Machine-learning estimates, not calculations

Within ML-estimated HSE06, vacancy-assisted Nb on Zn sites (with V_Zn) [-1] in ZnO (space group P63mc) (wurtzite) is found to have a migration energy of 1.59 eV. Nb hopping via vacancies in GeO2 (space group P42/mnm) (rutile, on Ge's site, paired with a vacancy of Ge, charge -3) was studied in ML-estimated HSE06, where its activation energy for migration equals 3.27 eV. Within estimated HSE06, interstitial Cr atoms in charge state +3 in ZnSe (space group F-43m) (zinc-blende) is found to have a migration energy of 1.2 eV. S interstitial in charge state -2 in Sc2O3 (bixbyite) was studied in surrogate HSE06, where its migration barrier equals 1.81 eV. Interstitial Ru atoms in charge state +4 in Ge (space group Fd-3m) (diamond-cubic) was studied in surrogate r2SCAN, where its long-range migration barrier equals 1.11 eV. Within estimated r2SCAN, the +1 state of mobile interstitial Pd in Si (space group Fd-3m) (diamond-cubic) is found to have an activation energy for migration of 0.25 eV. Within surrogate r2SCAN, vacancy-assisted Sb on Ga sites (with V_Ga) in charge state -3 in Ga2O3 (β-phase) is found to have a migration barrier of 2.55 eV. Within ML-predicted HSE06, Y_Hf with a neighbouring V_Hf, q = -5 in HfO2 (polar orthorhombic) is found to have a hopping barrier for long-range diffusion of 2.9 eV.